C₁₁H₁₉Cl₃O₃ in P1
functional: ML-DFT-r2SCAN
r2SCAN band gap without spin-orbit coupling: 4.97 eV

Ge₂Na₂Se₅ in C2/m
functional: ML-DFT-r2SCAN
r2SCAN band gap without spin-orbit coupling: 1.64 eV